Properties predicted by machine learning for materials that may not exist:

ML-r²SCAN+rVV10 gives K2NaTlCl6 (Fm-3m) a hole effective mass of 2.33 m_0.
ML-r2SCAN gives Zn2TeO4F2 (#136) a hole effective mass of 2.01 m_0.
ML-r²SCAN+U gives CoCaF6 (#148) a hole effective mass of 10.9 m_0.
ML-r2SCAN gives La3O3N (R-3m) a hole effective mass of 2.37 m_0.
ML-r²SCAN+rVV10 predicts that TlKGeSe3 (#12) has a hole effective mass of 1.05 m_0.
ML-r²SCAN+rVV10 gives I9H7TeCl3N3 (#4) a hole effective mass of 2.01 m_0.
ML-r²SCAN+rVV10 predicts that CdBaGe2Se4 (#2) has a hole effective mass of 1.02 m_0.
ML-r²SCAN+U predicts that CoFrF6 (#2) has a hole effective mass of 11.5 m_0.
ML-r²SCAN+rVV10, averaged at 300 K gives BaAl12O19 (R3m) a ⟨mh*⟩ of 4.6 m_0.
ML-r2SCAN predicts that Ni2SiS4 (#227) has a hole effective mass of 1.21 m_0.
ML-r2SCAN gives Ba2HIO6 (#1) a hole effective mass of 6.3 m_0.
ML-r²SCAN+rVV10 predicts that Rb2NaGdCl6 (Fm-3m) has a hole effective mass of 2.39 m_0.